Estimates for ideal, clean interfaces

P-3c1 Mg4Ta2O9(0001) on P-3m1 CaI2(0001) by estimated r2SCAN+rVV10 -> work of separation 0.27 J/m²
P4/nmm HfSiS(001) on Fd-3m MgCu2(100) by estimated r2SCAN+rVV10 -> work of separation 1.27 J/m²
Imm2 Cu$_{2}$GeTe$_{3}$(101) covered by Pnma TiSi(001) by estimated r2SCAN+rVV10 -> work of separation 1.72 J/m²
Pn$\bar{3}$m SiC$_{2}$N$_{4}$(100) covered by Im$\bar{3}$m Fe(100) by estimated r2SCAN+rVV10 (remark: this method failed a lab check: work of separation) -> work of separation 1.73 J/m²